Every entry in this file is a machine-learned estimate of what the listed functional would return, not a calculated or measured result. Some random noise has been added.

Based on estimated r2SCAN, the segregation energy (energy change on moving the dopant from inside the semiconductor to its most stable interface site) for amorphous Y0.8Sr0.2O1.4 on Si(001) with the Ni interstitial at the interface (remark: an idealized interface; a learned potential made the glass) is estimated at 0.08 eV.
Note that the estimated r2SCAN film-substrate work of separation (including relaxation, with the impurity remaining on the surface where it is more stable) for Sn(100)/lithiophosphate-type Li3PO4(110) with Cl at 12.2 atoms per nm² between film and substrate (remark: not checked against measurements) is 0.0 J/m².
Result for Si (Fd-3m) containing the Ti interstitial attached to a cluster of one Bi substituted next to a vacancy, estimated HSE06 level, attachment energy (one extra neutral interstitial joining a neutral cluster, positive if bound): 2.49 eV.
In the case of one Cu atom in an interstitial position next to Ta at an interstitial site in zinc-blende AlAs, the binding energy (drop in energy from two distant neutral defects to one neutral pair) from estimated HSE06 is 0.3 eV.
Entry for an interface holding S at 0.62 monolayer coverage between In(101) and ScPO4(100) (zircon structure) (remark: this method failed a lab check: a work of adhesion's change between two substrates): estimated r2SCAN+rVV10 work of separation (relaxed, with the impurity staying on whichever surface gives the lower energy) = 0.6 J/m².
Applied to Ir(111) deposited over 4.5 S atoms per square nanometre on HfO2(101) (tetragonal zirconia structure) (remark: this method failed a lab check: a work of adhesion's change between two substrates), estimated r2SCAN+rVV10 gives the interfacial work of separation as 0.69 J/m².
For the 1NN complex of a single Mo interstitial with Cr at a site normally held by Ga in zinc-blende GaSb, estimated HSE06 gives the association energy (energy released on pairing, with all species neutral) as about 2.04 eV.
Evaluating the pair binding energy (energy of the isolated neutral defects minus that of the neutral pair) for a substitutional Nb atom and an extra Na atom between lattice sites in adjacent positions in the Si lattice with estimated HSE06 gives 1.6 eV.
This section concerns an interface between Hf2Au (relaxed from COD 1510176) and Si(110) containing a single Al interstitial (remark: an idealized interface), whose segregation energy (dopant energy at the best interface site minus that inside the semiconductor) in estimated r2SCAN is -2.61 eV.
